Surrogate-model predictions for possibly hypothetical materials:

* amorphous 80.2SiO2·9.9Ta2O5·9.9TiO2: ML-DFT (r2SCAN) (remark: a learned potential made the glass) estimated band gap E_g including band-tail states 3.9 eV
* Si0.1875Ge0.8125/ZnS0.125Se0.625Te0.25 on GaAs(110): ML-HSE06 + SOC (remark: this method failed a lab check) conduction band discontinuity ΔE_c (positive if higher in ZnS0.125Se0.625Te0.25) 0.1 eV
* HoOF [R3, #146], Cu interstitial defect, at the defect's most favorable μ limit: ML-r²SCAN with HSE06 band edges (remark: further charges may be stable) defect formation enthalpy with the Fermi energy at midgap 3.1 eV
* CsSb2 [C2/m, #12]: ML-r²SCAN+rVV10 bulk modulus 15 GPa
* amorphous 83.5In2O3·16.5SiO2: ML-r²SCAN+rVV10 (remark: a learned potential made the glass) per-atom formation energy -1.9 eV per atom
* pyrite-type ZnO2: ML-DFT (r2SCAN) (remark: without LO-TO splitting) top zone-centre optical mode 888 cm^-1
* Na15Cu9Ge6As10 [Ama2, #40]: ML-DFT (r2SCAN) ε_∞ 12
* KLiRe2O8 [P-1, #2]: ML-DFT (r2SCAN) ε_∞ 2.7
* BaAgAu2 [R-3m, #166], (11-23) surface: ML-DFT (r2SCAN) surface energy σ 0.6 J/m²
* amorphous Ge35Si13Te46Se6: an ML model of a learned potential mass density (ρ) 4.8 g cm⁻³
* Hf2Co3Ga [P6_3/mmc, #194], (10-10) surface: ML-DFT (r2SCAN) work function Φ 4.1 eV
* CsCuO2 [P21/c]: ML-r²SCAN+U estimated energy band gap 1.4 eV
* amorphous 34.9Al2O3·45SiO2·20.2La2O3: ML-DFT (r2SCAN) (remark: a learned potential made the glass) ΔE_form -3.3 eV per atom
* Al3Mg2 [Fdd2, #43]: ML-DFT (r2SCAN) bulk modulus 62 GPa
* Ba3Ir [Pnma, #62], (1 1 0) surface: ML-DFT (r2SCAN) work function Φ 2.3 eV
* LuOBr [Pmmn, #59], (0 0 1) surface: ML-r²SCAN+D4 ionisation energy 7.6 eV
* CuAlTe2 [I-42d, #122], Mg substituting for Cu: ML-DD-RSH-CAM (remark: further charges may be stable) (+/0) charge transition level above the VBM 2.3 eV
* amorphous Al49Sc34Ta17 oxide: ML-DFT (r2SCAN) (remark: a learned potential made the glass) estimated band gap E_g including band-tail states 4.0 eV
* Lu5Si3/Si(110) interface: ML-r²SCAN with HSE06 band edges (remark: this method failed a lab check) n-type barrier height 0.3 eV
* ZnSnF6(01-12) grown on PbSe(111): ML-r²SCAN+rVV10 with HSE06 band edges valence band discontinuity ΔE_v (positive if higher in ZnSnF6) -6.2 eV
* Sr4ZrN4 [I4/m], (110) surface: an ML model of the study of adsorption in HSE06+D4 (starting from r²SCAN's structures) E_ads of OH (HSE06+D4) -1.2 eV
* SrRu [Cmcm, #63], (1 1 0) surface: ML-DFT (r2SCAN) work function Φ 2.2 eV
* LaAgO2 [R-3m, #166], (11-20) surface, from the bulk band edges: ML-hybrid DFT (HSE06) ionisation energy 5.1 eV
* BaMgCd2Te4 [P-1], temperature: 300: ML-DFT (r2SCAN) isotope-pure κ_ph at T = 300 K, averaged over directions (BTE, r2SCAN) 0.5 W/(m·K)